Machine-learning estimates, not calculations

ordered Hf0.5Zr0.5O2 (No. 7), interstitial Fe atom paired with Sc substituting for Hf, ordered alloy structure | ML-predicted HSE06 (remark: shallow levels aren't counted) | transition level above valence band (+3/+2) 1.2 eV
monoclinic HfO2, interstitial Fe atom paired with an interstitial Cu atom | ML-predicted HSE06 (remark: shallow levels aren't counted) | transition level above valence band (+2/+1) 3.27 eV
α-quartz SiO2 (No. 154), O interstitial paired with Cd substituting for Si | ML-predicted HSE06 (remark: shallow levels aren't counted) | transition level above valence band (+1/0) 1.17 eV
zinc-blende SiC, F substituting for Si paired with Cl substituting for C | estimated HSE06 (remark: shallow levels aren't counted) | transition level above valence band (+3/+2) 0.35 eV
monoclinic ZrO2, Ti substituting for Zr paired with Nb substituting for Zr | ML-HSE06 (remark: shallow levels aren't counted) | transition level above valence band (-1/-2) 4.66 eV
alpha-Al2O3 (No. 167), interstitial H atom paired with Sn substituting for Al | surrogate HSE06 (remark: shallow levels aren't counted) | transition level above valence band (0/-1) 6.48 eV